Nb(110) coating on Zr-terminated CaZrO3(010) by ML-r2SCAN+rVV10 (remark: this method failed a lab check) => ideal work of separation (W_sep) 1.97 J/m^2
hexagonal Mg3BN3, point defect Al_Mg, defect formation energy minimized over growth conditions by ML-r2SCAN with HSE06 band edges (remark: further charges may be stable) => defect formation energy E^f for a mid-gap Fermi level -0.62 eV